Calculated results with some random noise added

The (Si_Hf–F_i) defect complex in monoclinic hafnium oxide was studied in approximate HSE (remark: Si_Hf–F_i(+2) can rearrange into a lower defect; the host may rearrange around Si_Hf–F_i(0); Si_Hf–F_i can rearrange into a lower defect; the host may rearrange around Si_Hf–F_i(+2)), where its charge-state transition level (+2/0) referenced to the VBM equals 0.37 eV.
Ge on Al's site next to Mg on Al's site in wurtzite AlN in P63mc was studied in approximate HSE, where its charge-state transition level (+1/0) referenced to the VBM equals -0.04 eV.